Machine-learning estimates, not calculations

{"formula": "diamond-cubic germanium", "case": "Zn-Zn pair (Zn_Ge–Zn_Ge)", "xc": "ML-estimated HSE06", "binding energy (positive if they attract) (Fermi level at mid-gap) [eV]": -1.01}
{"formula": "rhombohedral perovskite lanthanum aluminate", "case": "vacancy-Li pair (V_La–Li_i)", "xc": "estimated HSE06", "binding energy (positive if they attract) (v_La(-1) + Li_i(+1) → v_La–Li_i(0)) [eV]": 1.82}
{"formula": "c-indium oxide", "case": "vacancy-Co pair (V_O–Co_i)", "xc": "surrogate HSE06", "binding energy (positive if they attract) (Fermi level at mid-gap) [eV]": -1.14}
{"formula": "α-quartz GeO2", "sg": "P3121", "case": "F on O's site next to Ta on Ge's site", "xc": "estimated HSE06", "binding energy (positive if they attract) (between neutral defects) [eV]": 2.81}
{"formula": "zinc-blende InP", "sg": "F-43m", "case": "Ca on In's site next to Mg on In's site", "xc": "ML-predicted HSE06", "binding energy (positive if they attract) (between neutral defects) [eV]": 0.04}
{"formula": "c-boron nitride", "case": "Mg-Mo pair (Mg_B–Mo_B)", "xc": "estimated HSE06", "binding energy (positive if they attract) (Mg_B(-1) + Mo_B(+3) → Mg_B–Mo_B(+2)) [eV]": 2.32}
{"formula": "4H-silicon carbide", "case": "Ag-Ti pair (Ag_Si–Ti_Si)", "xc": "ML-predicted HSE06", "binding energy (positive if they attract) (Ag_Si(-1) + Ti_Si(0) → Ag_Si–Ti_Si(-1)) [eV]": 0.29}
{"formula": "disilicon dinitride oxide", "sg": "#36", "case": "P-Ti pair (P_N–Ti_Si)", "xc": "ML-predicted HSE06", "binding energy (positive if they attract) (Fermi level at mid-gap) [eV]": 0.21}
{"formula": "wurtzite gallium nitride", "sg": "#186", "case": "vacancy-Cl pair (V_Ga–Cl_i)", "xc": "estimated HSE06", "binding energy (positive if they attract) (v_Ga(0) + Cl_i(+1) → v_Ga–Cl_i(+1)) [eV]": 3.06}
{"formula": "beta-gallium oxide", "case": "P-S pair (P_Ga–S_O)", "xc": "ML-estimated HSE06", "binding energy (positive if they attract) (P_Ga(+2) + S_O(+2) → P_Ga–S_O(+4)) [eV]": -1.11}
{"formula": "2H-tungsten diselenide", "sg": "#194", "case": "W-Ni pair (W_Se–Ni_i)", "xc": "estimated HSE06", "binding energy (positive if they attract) (W_Se(0) + Ni_i(0) → W_Se–Ni_i(0)) [eV]": 0.1}
{"formula": "low quartz (silica)", "case": "N-O pair (N_O–O_i)", "xc": "surrogate HSE06", "binding energy (positive if they attract) (N_O(-1) + O_i(0) → N_O–O_i(-1)) [eV]": 1.98}
{"formula": "hafnium silicate", "sg": "#141", "case": "Ag-Mg pair (Ag_Hf–Mg_Hf)", "xc": "ML-predicted HSE06", "binding energy (positive if they attract) (Ag_Hf(-2) + Mg_Hf(-2) → Ag_Hf–Mg_Hf(-4)) [eV]": -0.79}
{"formula": "monoclinic ZrO2", "sg": "P21/c", "case": "P on O's site next to Ti on Zr's site", "xc": "estimated HSE06", "binding energy (positive if they attract) (P_O(+3) + Ti_Zr(0) → P_O–Ti_Zr(+3)) [eV]": 1.46}
{"formula": "diamond cubic Si", "sg": "Fd-3m", "case": "Sr on Si's site next to interstitial N", "xc": "ML-HSE06", "binding energy (positive if they attract) (Sr_Si(-1) + N_i(0) → Sr_Si–N_i(-1)) [eV]": 1.61}
{"formula": "IGZO", "sg": "#10", "case": "Ga on the Zn site next to interstitial vanadium, long-range-ordered alloy", "xc": "ML-HSE06", "binding energy (positive if they attract) (Ga_Zn(+1) + vanadium_i(0) + e⁻ → Ga_Zn–vanadium_i(0)) [eV]": 0.31}
{"formula": "zincite (zinc oxide)", "case": "Li-Ti pair (Li_Zn–Ti_Zn)", "xc": "ML-HSE06", "binding energy (positive if they attract) (Li_Zn(-1) + Ti_Zn(+2) → Li_Zn–Ti_Zn(+1)) [eV]": 1.12}
{"formula": "2H-aluminum nitride", "case": "Mn-vacancy pair (Mn_Al–V_Al)", "xc": "ML-HSE06", "binding energy (positive if they attract) (Mn_Al(0) + v_Al(-1) → Mn_Al–v_Al(-1)) [eV]": 0.83}
{"formula": "zinc blende gallium arsenide", "sg": "#216", "case": "Mg-Mn pair (Mg_Ga–Mn_Ga)", "xc": "ML-HSE06", "binding energy (positive if they attract) (Mg_Ga(-1) + Mn_Ga(0) → Mg_Ga–Mn_Ga(-1)) [eV]": 0.08}
{"formula": "alpha-alumina", "sg": "#167", "case": "Zn-Mn pair (Zn_Al–Mn_i)", "xc": "estimated HSE06", "binding energy (positive if they attract) (Zn_Al(-1) + Mn_i(+1) → Zn_Al–Mn_i(0)) [eV]": 0.78}
{"formula": "sphalerite zinc telluride", "case": "Sc-F pair (Sc_Zn–F_i)", "xc": "ML-HSE06", "binding energy (positive if they attract) (between neutral defects) [eV]": 2.56}
{"formula": "cubic yttrium oxide", "case": "Mo-Cl pair (Mo_Y–Cl_i)", "xc": "ML-estimated HSE06", "binding energy (positive if they attract) (between neutral defects) [eV]": 2.21}
{"formula": "alpha-tin monoxide", "sg": "#129", "case": "Lu-vacancy pair (Lu_Sn–V_Sn)", "xc": "surrogate HSE06", "binding energy (positive if they attract) (Lu_Sn(-1) + v_Sn(-2) + 2 h⁺ → Lu_Sn–v_Sn(-1)) [eV]": 0.35}
{"formula": "cubic calcium fluoride", "case": "As-Si pair (As_F–Si_Ca)", "xc": "surrogate HSE06", "binding energy (positive if they attract) (As_F(+6) + Si_Ca(+2) → As_F–Si_Ca(+8)) [eV]": -0.77}
{"formula": "ordered Hf0.5Zr0.5O2", "sg": "#7", "case": "Sc-Zn pair (Sc_Hf–Zn_Zr), long-range-ordered alloy", "xc": "ML-estimated HSE06", "binding energy (positive if they attract) (between neutral defects) [eV]": 0.8}
{"formula": "ceria (CeO2)", "sg": "#225", "case": "Sc-Be pair (Sc_Ce–Be_i)", "xc": "ML-HSE06", "binding energy (positive if they attract) (between neutral defects) [eV]": 3.11}
{"formula": "monoclinic HfO2", "sg": "P21/c", "case": "Ca on Hf's site next to interstitial Co", "xc": "ML-HSE06", "binding energy (positive if they attract) (Ca_Hf(-2) + Co_i(+3) → Ca_Hf–Co_i(+1)) [eV]": 2.08}
{"formula": "2H-WS2", "sg": "P63/mmc", "case": "N on S's site next to Sn on W's site", "xc": "estimated HSE06", "binding energy (positive if they attract) (N_S(-1) + Sn_W(0) → N_S–Sn_W(-1)) [eV]": 0.17}
{"formula": "zinc blende gallium phosphide", "sg": "#216", "case": "Sb-Si pair (Sb_Ga–Si_P)", "xc": "surrogate HSE06", "binding energy (positive if they attract) (Fermi level at the conduction band's bottom) [eV]": 0.34}
{"formula": "zinc-blende CdTe", "sg": "F-43m", "case": "O on Te's site next to interstitial H", "xc": "ML-predicted HSE06", "binding energy (positive if they attract) (Fermi level at the valence band's top) [eV]": 0.86}
{"formula": "cubic Sc2O3", "sg": "Ia-3", "case": "S on O's site next to Si on Sc's site", "xc": "ML-HSE06", "binding energy (positive if they attract) (S_O(0) + Si_Sc(+1) → S_O–Si_Sc(+1)) [eV]": 1.21}
{"formula": "MgO", "sg": "Fm-3m", "case": "Fe on Mg's site next to La on Mg's site", "xc": "ML-HSE06", "binding energy (positive if they attract) (Fe_Mg(0) + La_Mg(+1) → Fe_Mg–La_Mg(+1)) [eV]": 0.17}